Approximate values: calculated results with some random noise added.

The value we adopt for the approximate r2SCAN segregation energy (from the interior of Si0.5Ge0.5) of Te incorporated on Ge or Si sites at the boundary between the Si₀.₅Ge₀.₅ layer and the underlying Si(110) (0.6×10¹⁴/cm²) (remark: the alloy is an ordered stand-in) is 0.0 eV.
Result for magnesium on the silicon site next to aluminum on the silicon site in 4H-silicon carbide (P6₃mc), approximate r2SCAN level, binding energy (positive if they attract) (Al_Si(-1) + Mg_Si(0) → Al_Si–Mg_Si(-1)): about -0.23 eV.
Q: What is the approximate r2SCAN transition level above valence band (0/-1) for Sc on Al's site next to Y on Al's site in wurtzite AlN (P63mc)? A: about 4.74 eV.
Based on approximate HSE06, the binding energy (positive if they attract) (between neutral defects) for Sn on Ge's site next to a vacancy of Ge in diamond-cubic Ge (Fd-3m) is estimated at 1.40 eV.
The table lists the approximate r²SCAN+rVV10 with HSE06 band edges conduction offset (film less substrate) for hexagonal WSe₂(0001)/cubic perovskite KMgH₃(100) as -2.6 eV.
Our approximate r²SCAN+rVV10 with HSE06 band edges estimate of the conduction offset (film less substrate) for cubic BeS(110)/cubic InAs(110) is 2.3 eV.
For TiS₂/1L-MoSSe (Se side down), we find the approximate r²SCAN+rVV10 unrelaxed work of separation to be 0.14 J/m².
The approximate HSE06 result for the migration barrier (along [0 0 1]) of interstitial vanadium diffusion in polar orthorhombic hafnium oxide (Pca2₁, charge state +5) is 1.9 eV.
For niobium on the tungsten site next to nitrogen on the sulfur site in tungstenite (tungsten disulfide) (P6₃/mmc), we find the approximate r2SCAN lowest energy found relative to the nearest pair (charge -2, 4.6 Å apart) to be -0.41 eV.
